## Mg2Ni2Si (space group C2/c)
ML-DFT-r2SCAN results
minimum Drude plasma frequency over polarization directions: 3.3 eV

## ordered Mg<sub>0.2</sub>Hg<sub>0.8</sub>Se (space group P3m1)
ML-r2SCAN+rVV10 results
minimum Drude plasma frequency over polarization directions: 0.7 eV

## La2PdCu3Al4 (space group P-4m2)
ML-DFT-r2SCAN results
minimum Drude plasma frequency over polarization directions: 3.4 eV

## La<sub>2</sub>Pd<sub>3</sub>CuSb<sub>4</sub> (space group P-4m2)
ML-DFT-r2SCAN results
minimum Drude plasma frequency over polarization directions: 2.6 eV

## IrCo<sub>8</sub> (space group I4/mmm)
ML-DFT-r2SCAN results
minimum Drude plasma frequency over polarization directions: 6.0 eV

## Ca<sub>2</sub>CoRhSi<sub>2</sub> (space group P-4m2)
ML-DFT-r2SCAN results
minimum Drude plasma frequency over polarization directions: 3.2 eV

## Y<sub>4</sub>MgCu<sub>3</sub> (space group C2)
ML-DFT-r2SCAN results
minimum Drude plasma frequency over polarization directions: 2.2 eV

## LaYNi<sub>2</sub>Te<sub>5</sub> (space group P4mm)
ML-r2SCAN+rVV10 results
minimum Drude plasma frequency over polarization directions: 0.8 eV